Surrogate-model predictions

We ran surrogate r2SCAN+rVV10 on a LiPb (11-20)/BaZrO3 (110) stack (remark: this method failed a lab check: work of separation) and found that its work of separation is 0.96 J/m².
We ran surrogate r2SCAN+rVV10 on a TaO2 (110)/NiSb (10-11) stack and found that its work of separation is 1.28 J/m².
We ran surrogate r2SCAN+rVV10 on a ScAl3N4 (010) [wurtzite (11-20)]/BaCu2O2 (100) stack and found that its work of separation is 2.15 J/m².
When a Ca2Ta2O7 (100)/Ba2ZrS4 (001) stack is calculated with surrogate r2SCAN+rVV10, the work of separation is 0.87 J/m².
When an IrSi (010)/RbErO2 (10-14) stack is calculated with surrogate r2SCAN+rVV10 (remark: this method failed a lab check: work of separation), the work of separation is 1.19 J/m².
We ran surrogate r2SCAN+rVV10 on P41212 Ti5Si4(001) on I4/mmm Ba2HfS4(001) (remark: this method failed a lab check: work of separation) and found that its work of separation is 1.56 J/m².
We ran surrogate r2SCAN+rVV10 on an YB4 (100)/Bi (0001) stack and found that its work of separation is 1.06 J/m².
We ran surrogate r2SCAN+rVV10 on an ErMg (110)/Pd3Te2 (010) stack and found that its work of separation is 2.99 J/m².
We ran surrogate r2SCAN+rVV10 on the Ce (111)–Si-ended Ti3SiC2 (0001) interface (remark: this method has passed no lab check, and failed one on pairs that react) and found that its work of separation is 3.34 J/m².
We ran surrogate r2SCAN+rVV10 on the Nb (110)–C54-type TiSi2 (001) interface (remark: this method has passed no lab check, and failed one on pairs that react) and found that its work of separation is 4.27 J/m².
When an Y5Si3 (0001)/Ta2C (0001) stack is calculated with surrogate r2SCAN+rVV10, the work of separation is 3.76 J/m².
We ran surrogate r2SCAN+rVV10 on P6222 TaGe2(10-11) on Fm-3m K2Se(111) (remark: this method failed a lab check: work of separation) and found that its work of separation is 0.5 J/m².